U3Fe6PC3N2 [I-4] | ML-DFT (r2SCAN) | bulk modulus: 163 GPa
La3YS4 [Cmmm] | ML-r2SCAN+rVV10 | bulk modulus: 91 GPa
Rb2La7Hf4O21 [P2_1/m] | ML-DFT-PBEsol | bulk modulus: 100 GPa
Tl3Mo15Se19 [P2_1/m] | ML-DFT-PBEsol | bulk modulus: 39.5 GPa